Estimated by a model fitted to DFT

Within ML-predicted r²SCAN+rVV10, cubic Nb (100)/tetragonal HgI2 (001) (remark: this method failed a lab check: work of separation) is found to have a separation work of 2.2 J/m2.
Within ML-predicted r²SCAN+rVV10, orthorhombic BaCu4S3 (010)/trigonal MgBr2 (0001) is found to have a separation work of 0.3 J/m2.
Within ML-predicted r²SCAN+rVV10, cubic SrCl2 (111)/orthorhombic BaCu2Se2 (101) is found to have a separation work of 0.4 J/m2.
Nb(110) on MoSi2(110) (molybdenum disilicide structure) was studied in ML-predicted r²SCAN+rVV10 (remark: this method has passed no lab check, and failed one on pairs that react), where its ideal work of separation (W_sep) equals 4.4 J/m2.
Fd-3m La2Hf2O7(110) on Fm-3m PbSe(110) was studied in ML-predicted r²SCAN+rVV10, where its separation work equals 0.5 J/m2.
Within ML-predicted r²SCAN+rVV10, Fm-3m Al(110) on P4/mbm V3B2(100) is found to have a separation work of 4.1 J/m2.
cubic BAs (100)/cubic NaBr (100) was studied in ML-predicted r²SCAN+rVV10, where its separation work equals 0.2 J/m2.
rhombohedral ZnPtF6 (01-12)/trigonal AlPO4 (0001) was studied in ML-predicted r²SCAN+rVV10, where its separation work equals 0.9 J/m2.
Within ML-predicted r²SCAN+rVV10, orthorhombic Ni3B (011)/orthorhombic Nb2C (100) is found to have a separation work of 4.4 J/m2.
orthorhombic PbBr2 (001)/trigonal CaMg2N2 (0001) was studied in ML-predicted r²SCAN+rVV10, where its separation work equals 0.6 J/m2.
Within ML-predicted r²SCAN+rVV10, rhombohedral Bi2Te3 (0001)/tetragonal Tb2O2Te (101) is found to have a separation work of 0.4 J/m2.
Within ML-predicted r²SCAN+rVV10, cubic DyH2 (111)/hexagonal InGaO3 (0001) (remark: this method failed a lab check: work of separation) is found to have a separation work of 2.1 J/m2.
Pm-3m CsPbF3(100) on P42/mmc PtS(101) was studied in ML-predicted r²SCAN+rVV10, where its separation work equals 0.9 J/m2.
Within ML-predicted r²SCAN+rVV10, tetragonal Co2B (211)/trigonal Ta2C (0001) is found to have a separation work of 5.6 J/m2.
orthorhombic ZrSi (111)/tetragonal Gd2BiO2 (103) was studied in ML-predicted r²SCAN+rVV10, where its separation work equals 1.5 J/m2.
Fd-3m LaRu2(110) on P6/mmm TiB2(0001) was studied in ML-predicted r²SCAN+rVV10, where its separation work equals 5.8 J/m2.
Within ML-predicted r²SCAN+rVV10, Pm-3m TiRe(110) on P63/mmc Re(10-10) is found to have a separation work of 5.9 J/m2.
hexagonal PdTe (0001)/monoclinic Hf2Te (001) was studied in ML-predicted r²SCAN+rVV10, where its separation work equals 1.5 J/m2.
orthorhombic Ni2Si (001)/orthorhombic TcP3 (100) was studied in ML-predicted r²SCAN+rVV10 (remark: this method failed a lab check: work of separation), where its separation work equals 3.2 J/m2.
Within ML-predicted r²SCAN+rVV10, tetragonal MnPd (001)/cubic VRh3 (110) is found to have a separation work of 4.3 J/m2.
Within ML-predicted r²SCAN+rVV10, I4/mmm Gd2BiO2(103) on P4/nmm ZrSiSe(001) is found to have a separation work of 0.6 J/m2.
Pbcn W2C(010) on C2/m MgV2O6(001) was studied in ML-predicted r²SCAN+rVV10 (remark: this method failed a lab check: work of separation), where its separation work equals 2.5 J/m2.
a Ta (110) coating on YAlO3 (010) (orthorhombic perovskite type) was studied in ML-predicted r²SCAN+rVV10 (remark: this method failed a lab check: a work of adhesion's change between two substrates), where its ideal work of separation (W_sep) equals 2.8 J/m2.
C2/c Cu6Sn5(001) on P4/nmm CuMnAs(100) was studied in ML-predicted r²SCAN+rVV10, where its separation work equals 1.9 J/m2.